Estimated by a model fitted to DFT

At the surrogate r²SCAN+rVV10 level, a cubic CdS (100)/ZnTe (100) junction shows a W_sep of 1.48 J/m^2.
At the surrogate r²SCAN+rVV10 level, a CaMg2Bi2 (0001)/Nd2O2S (0001) junction shows a W_sep of 0.87 J/m^2.